ML estimates for known or invented materials.

We ran ML-r2SCAN+U shifted to the HSE06 gap on GdO₄N (space group Aem2) and found that its refractive-index anisotropy at 589 nm is 0.11. When NiGa7Br12 (space group R-3) is calculated with ML-r2SCAN+rVV10 shifted to the HSE06 gap, the refractive-index anisotropy at 589 nm is 0.11. We ran ML-r2SCAN shifted to the HSE06 gap on AgTe2F11 (space group Ima2) and found that its refractive-index anisotropy at 589 nm is 0.06. When Hg₅I₂ (space group C2/m) is calculated with ML-r2SCAN shifted to the HSE06 gap with spin–orbit coupling, the refractive-index anisotropy at 589 nm is 1.1. We ran ML-r2SCAN+rVV10 shifted to the HSE06 gap on MoTl₂S₃ (space group P1̄) and found that its refractive-index anisotropy at 589 nm is 0.8. We ran ML-r2SCAN+rVV10 shifted to the HSE06 gap on C₈H₈K₂La₆O₁₁Zn (space group P1̄) and found that its refractive-index anisotropy at 589 nm is 0.12. When NbOF₃ (space group Cm) is calculated with ML-r2SCAN+rVV10 shifted to the HSE06 gap, the refractive-index anisotropy at 589 nm is 0.21. We ran ML-r2SCAN shifted to the HSE06 gap on Na₂Sc₂O₇La₂ (space group P2₁/c) and found that its refractive-index anisotropy at 589 nm is 0.03. We ran ML-r2SCAN shifted to the HSE06 gap on Pb₃Dy₃O₁₀Cl (space group P2₁/c) and found that its refractive-index anisotropy at 589 nm is 0.05. When OsOBrI (space group Imm2) is calculated with ML-r2SCAN+rVV10 shifted to the HSE06 gap, the refractive-index anisotropy at 589 nm is 2.0. When InCs₂Te₄ (space group C2/m) is calculated with ML-r2SCAN+rVV10 shifted to the HSE06 gap, the refractive-index anisotropy at 589 nm is 1.0. When Sr12H16CoN2O6 (space group C2/c) is calculated with ML-r2SCAN+rVV10 shifted to the HSE06 gap, the refractive-index anisotropy at 589 nm is 0.017. When HgLiPS₄ (space group I4̄) is calculated with ML-r2SCAN shifted to the HSE06 gap, the refractive-index anisotropy at 589 nm is 0.09. When TlBiCu2F8 (space group I422) is calculated with ML-r2SCAN shifted to the HSE06 gap, the refractive-index anisotropy at 589 nm is 0.04. When HgI₂ (space group P3m1) is calculated with ML-r2SCAN shifted to the HSE06 gap with spin–orbit coupling, the refractive-index anisotropy at 589 nm is 0.11. When MnTl₂Cl₃F (space group Immm) is calculated with ML-r2SCAN+U shifted to the HSE06 gap, the refractive-index anisotropy at 589 nm is 0.08. When MgCoZn2V3(PO4)6 (space group P1) is calculated with ML-r2SCAN+U shifted to the HSE06 gap, the refractive-index anisotropy at 589 nm is 0.17. We ran ML-r2SCAN+rVV10 shifted to the HSE06 gap on Rb4Ca3Ti2Pb3Cl24 (space group P21) and found that its refractive-index anisotropy at 589 nm is 0.020. We ran ML-r2SCAN shifted to the HSE06 gap on InPO4 (space group I41/amd) and found that its refractive-index anisotropy at 589 nm is 0.05. When La₄Ge₄O₅N₆ (space group P2₁3) is calculated with ML-r2SCAN shifted to the HSE06 gap, the refractive-index anisotropy at 589 nm is 0.009. We ran ML-r2SCAN shifted to the HSE06 gap on La₁₄Zn₄Pb₂Ba₄O₃₁ (space group P1) and found that its refractive-index anisotropy at 589 nm is 0.020. When CrV₃Lu₂O₁₁ (space group P2/m) is calculated with ML-r2SCAN+U shifted to the HSE06 gap, the refractive-index anisotropy at 589 nm is 0.4. We ran ML-r2SCAN+rVV10 shifted to the HSE06 gap on RaGe₂Se₃ (space group Pm) and found that its refractive-index anisotropy at 589 nm is 1.1. We ran ML-r2SCAN+rVV10 shifted to the HSE06 gap on SnK₄S₄ (space group P2₁/c) and found that its refractive-index anisotropy at 589 nm is 0.019. We ran ML-r2SCAN+U shifted to the HSE06 gap on V₃NbO₁₀ (space group I422) and found that its refractive-index anisotropy at 589 nm is 0.13. We ran ML-r2SCAN+rVV10 shifted to the HSE06 gap on CsHgSiTe3 (space group C2/m) and found that its refractive-index anisotropy at 589 nm is 0.6. We ran ML-r2SCAN shifted to the HSE06 gap on NbLaO₄ (space group P4/nbm) and found that its refractive-index anisotropy at 589 nm is 0.09. We ran ML-r2SCAN+rVV10 shifted to the HSE06 gap on H₁₂C₁₂N₂O₃ (space group P1̄) and found that its refractive-index anisotropy at 589 nm is 0.6. We ran ML-r2SCAN+rVV10 shifted to the HSE06 gap on BiOI (space group P4/nmm) and found that its refractive-index anisotropy at 589 nm is 0.3. We ran ML-r2SCAN+rVV10 shifted to the HSE06 gap on As(HF2)F4 (space group C2/m) and found that its refractive-index anisotropy at 589 nm is 0.03. We ran ML-r2SCAN+rVV10 shifted to the HSE06 gap on RhP10 (space group P-1) and found that its refractive-index anisotropy at 589 nm is 0.6. When N10H10Se8 (space group P-1) is calculated with ML-r2SCAN+rVV10 shifted to the HSE06 gap, the refractive-index anisotropy at 589 nm is 1.1.